At the ML-r2SCAN level, a neutral S vacancy in TaSN in P2₁/c (S-rich) shows a ΔEf of 3.09 eV. According to ML-HSE06, Ca3MgOs2O9 in P-3m1 has an estimated band gap of 2.27 eV. According to ML-r2SCAN, Ba₆Ca₃La₂Al₆O₂₁ in P2₁/c has a clamped-ion dielectric permittivity ε(∞) of 3.48. At the ML-r2SCAN with HSE06's shift level, amorphous As42Te58 (remark: a learned potential made the glass; this method failed a lab check) shows an estimated Tauc-plot optical bandgap of 0.68 eV. According to ML-r2SCAN+rVV10, Bi₃Se₄(0001)/CaUO₄(01-12) (remark: this method failed a lab check) has a W_sep of 0.35 J m-2. According to ML-r2SCAN with HSE06 band edges, Sn on As's site in Be2Ge2AsP3 in C2 (remark: further charges may be stable) has a transition level ε(1-/0) measured from the VBM of 0.56 eV. At the ML model of a dielectric-dependent hybrid+SOC level, PbZr0.25Hf0.75O3/SrSnO3 on BaSnO3(001) (remark: this method failed a lab check) shows a valence-band edge of PbZr₀.₂₅Hf₀.₇₅O₃ above that of SrSnO₃ of 1.28 eV. According to ML-r2SCAN+U, TlCoGaF6 in C2 has an E_f of -2.52 eV atom⁻¹. According to ML-r2SCAN, Nd₂MgGa₂O₇ in P2₁ (remark: without LO-TO splitting) has a highest phonon wavenumber at q = 0 (without LO–TO splitting) of 742 cm-1. According to ML-r2SCAN, amorphous Si76Al16La8 oxide (remark: a learned potential made the glass) has a formation energy per atom of -3.01 eV atom⁻¹. At the ML-r2SCAN+rVV10 level, amorphous Si25Y43H26O6 at 2.075 g/cm³ (remark: a learned potential made the glass) shows a modulus of elasticity of 75 GPa. At the ML-r2SCAN level, a neutral Ga vacancy in Y₄Ag₂Ga₅ in P2/m (Ga-rich) shows a ΔEf of 1.42 eV. According to ML-r2SCAN+rVV10 with HSE06 band edges, an Ag(100) contact to cubic BN(110) (remark: this method failed a lab check) has an n-type Schottky barrier height of 1.91 eV. At the ML-r2SCAN level, Zn2Cd3TeSe4 in Imm2 shows an ε∞ (r2SCAN) of 6.85. According to ML-HSE06+SOC, the junction between Hg₀.₆₈₇₅Zn₀.₃₁₂₅Se₀.₀₆₂₅Te₀.₉₃₇₅ and CdTe₀.₈₁₂₅Se₀.₁₈₇₅ on a (001) CdTe substrate (remark: this method failed a lab check) has a valence-band edge of Hg₀.₆₈₇₅Zn₀.₃₁₂₅Se₀.₀₆₂₅Te₀.₉₃₇₅ above that of CdSe₀.₁₈₇₅Te₀.₈₁₂₅ of 0.41 eV. At the ML-r2SCAN+rVV10 level, a stack of two Ti₂BiTe₂ monolayers (remark: this method failed a lab check) shows a work of separation W_sep of 0.376 J m-2. At the ML-r2SCAN level, Hf₃Tl₂CN in P2₁/m shows a shear modulus of 56 GPa. According to ML-r2SCAN+rVV10, K2MgTiS4 in Fddd has an estimated band gap of 2.55 eV. At the ML-r2SCAN+rVV10 level, V₃Ag₃RuS₉ in P4mm shows a shear modulus of 17.5 GPa. According to ML-r2SCAN, the Ta₅Sb₄/AlGaSb₂(110) contact has a γ_int of 0.99 J m-2. According to ML-r2SCAN, the C₄₉-TiSi₂/CdS(0001) contact has a γ_int of -0.10 J m-2. At the ML-r2SCAN+rVV10 level, ScN(100)/HoAuSn(110) (remark: this method failed a lab check) shows a W_sep of 1.31 J m-2. According to ML-r2SCAN+rVV10, GeSe(100)/TbAsO₄(100) (remark: this method failed a lab check) has a W_sep of 0.36 J m-2. According to ML-r2SCAN+rVV10, the (01-11) surface plane of K₃NaW₂O₈ in P-3m1 has an ionisation energy of 5.70 eV. According to ML-HSE06, K₂Fe₄O₇ in P-31m has a clamped-ion dielectric permittivity ε(∞) of 4.35. At the ML-RPBE level, the (10-12) surface of Zr2NdN3 in P-3m1 shows a DFT (RPBE) adsorption energy for N* of 0.54 eV. At the ML-r2SCAN level, Tb₄Y₄SbAsSe₆ in P1 (remark: 4f levels left out) shows an estimated band gap of 0.00 eV. According to ML-r2SCAN with HSE06 band edges, a N-on-Zn antisite defect in ZnSiN₂ in Pna2₁ (remark: further charges may be stable) has a transition level ε(1-/0) measured from the VBM of 2.28 eV. According to ML-r2SCAN, GaTa3N6 in Cm has an incompressibility of 218 GPa. At the ML-r2SCAN+rVV10 with HSE06 band edges level, cubic ZnS(110) on BaGeF₆(10-10) shows a valence-band edge of ZnS above that of BaGeF₆ of 4.58 eV. At the ML-r2SCAN+rVV10 level, bilayer Bi2SeTe2 (remark: this method failed a lab check) shows a work of separation W_sep of 0.296 J m-2. At the ML-r2SCAN level, Nb on BAs(110) shows a γ_int of 0.35 J m-2.